Surrogate-model predictions for real and hypothetical materials (not simulated directly)

thorium monosulfide in Fm-3m by ML-r2SCAN, quasi-harmonic to first order -> mean linear thermal expansion at 300 K by r2SCAN 8.4 10⁻⁶/K